amorphous Ni58Mg42 | ML-r2SCAN (remark: a learned potential made the glass) | density ρ: 5.27 g/cm3
amorphous Al<sub>78</sub>Si<sub>22</sub> | ML-r2SCAN+rVV10 (remark: a learned potential made the glass) | density ρ: 3.50 g/cm3